Machine-learning estimates, not calculations

a cubic TiN(100)/rhombohedral KPrS2(0001) stack was studied in ML-r²SCAN+rVV10 (remark: this method failed a lab check: work of separation), where its W_sep equals 0.26 J m-2. Within ML-r²SCAN+rVV10, an antifluorite K2Te(110)/trigonal Sm2O2S(0001) stack is found to have a W_sep of 0.29 J m-2. Within ML-r²SCAN+rVV10, a fluorite-type PtIn2(110)/cubic antiperovskite Ca3PN(110) stack (remark: this method failed a lab check: work of separation) is found to have a W_sep of 1.54 J m-2. a CsCl-type TmTl(110)/trigonal SnS2(0001) stack was studied in ML-r²SCAN+rVV10 (remark: this method failed a lab check: work of separation), where its W_sep equals 1.86 J m-2. Within ML-r²SCAN+rVV10, a cubic MgPd(111)/MAX-phase V2GaC(0001) stack is found to have a W_sep of 3.61 J m-2. Within ML-r²SCAN+rVV10, P42/mnm MoO2(001) on I4/mmm Ca4Sb2O(001) (remark: this method failed a lab check: work of separation) is found to have a W_sep of 1.65 J m-2. an α-AlAsO4(10-12)/orthorhombic P2O5(100) stack was studied in ML-r²SCAN+rVV10, where its W_sep equals 1.05 J m-2. Within ML-r²SCAN+rVV10, a cubic TiW(111) [bcc (111)]/cubic Laves phase HfMo2(100) stack is found to have a W_sep of 5.34 J m-2. Within ML-r²SCAN+rVV10, a fcc Pt(100)/cubic YIr2(110) stack is found to have a W_sep of 4.44 J m-2. Im-3m Li(110) on I41/amd HfSiO4(110) was studied in ML-r²SCAN+rVV10 (remark: this method failed a lab check: work of separation), where its W_sep equals 1.38 J m-2. Within ML-r²SCAN+rVV10, C2 Ni5Ge3(100) on Pm-3n V3Si(110) is found to have a W_sep of 5.11 J m-2. a monoclinic CuAl(10-1)/hexagonal Hf(0001) stack was studied in ML-r²SCAN+rVV10, where its W_sep equals 3.41 J m-2. F-43m YNiSb(110) on I-42d ZnSnSb2(110) was studied in ML-r²SCAN+rVV10, where its W_sep equals 1.85 J m-2. Within ML-r²SCAN+rVV10, a cubic Ca(100)/cubic V3Sn(100) stack is found to have a W_sep of 1.97 J m-2. Pm-3m LuMg(110) on Pnma Sr2Si(010) was studied in ML-r²SCAN+rVV10 (remark: this method failed a lab check: work of separation), where its W_sep equals 1.47 J m-2. an orthorhombic MoP2(010)/trigonal Pr2O2S(01-11) stack was studied in ML-r²SCAN+rVV10 (remark: this method failed a lab check: work of separation), where its W_sep equals 0.73 J m-2. Within ML-r²SCAN+rVV10, a cubic NbC(100)/orthorhombic FeAl3Si2(110) stack is found to have a W_sep of 2.53 J m-2. a tetragonal Nb3Si2(100)/orthorhombic Ag2BaSnS4(001) stack was studied in ML-r²SCAN+rVV10 (remark: this method failed a lab check: work of separation), where its W_sep equals 2.56 J m-2. Within ML-r²SCAN+rVV10, a hexagonal NbN(10-10)/tetragonal Sn(101) stack is found to have a W_sep of 1.21 J m-2. Within ML-r²SCAN+rVV10, Cmcm CaTi2O4(001) on I-4 Ti3Ge(110) is found to have a W_sep of 2.75 J m-2. a tetragonal HfH2(101)/orthorhombic Na3AgO2(001) stack was studied in ML-r²SCAN+rVV10 (remark: this method failed a lab check: work of separation), where its W_sep equals 0.85 J m-2. Within ML-r²SCAN+rVV10, a L12 VIr3(100)/cubic CaF2(110) stack (remark: this method failed a lab check: work of separation) is found to have a W_sep of 1.02 J m-2. a tetragonal Cu2ZnSnSe4(100)/rhombohedral LiCoO2(10-14) stack was studied in ML-r²SCAN+rVV10, where its W_sep equals 0.35 J m-2. Within ML-r²SCAN+rVV10, a β-YSF(0001)/trigonal CaMg2N2(0001) stack is found to have a W_sep of 0.97 J m-2. an A15 Nb3Te(111)/cubic TiRu(111) stack was studied in ML-r²SCAN+rVV10, where its W_sep equals 5.37 J m-2. Within ML-r²SCAN+rVV10, a cubic Laves phase YNi2(100)/hexagonal NbAu2(11-20) stack is found to have a W_sep of 3.58 J m-2. a WC-type MoP(10-11)/orthorhombic BaAg2(011) stack was studied in ML-r²SCAN+rVV10, where its W_sep equals 1.73 J m-2. a WC-type ZrTe(10-11)/α-Cr2O3(01-12) stack was studied in ML-r²SCAN+rVV10 (remark: this method failed a lab check: work of separation), where its W_sep equals 2.93 J m-2. an orthorhombic PtSi(101)/trigonal SrZn2P2(0001) stack was studied in ML-r²SCAN+rVV10 (remark: this method failed a lab check: work of separation), where its W_sep equals 1.44 J m-2. an α-Ta(100)/tetragonal CoPt(001) stack was studied in ML-r²SCAN+rVV10, where its W_sep equals 4.73 J m-2. Within ML-r²SCAN+rVV10, a cubic NbN(100)/tetragonal ZrAl3(001) stack is found to have a W_sep of 2.24 J m-2. Within ML-r²SCAN+rVV10, R-3m PdCoO2(01-15) on Fm-3m Cs2SnCl6(111) (remark: this method failed a lab check: work of separation) is found to have a W_sep of 0.71 J m-2.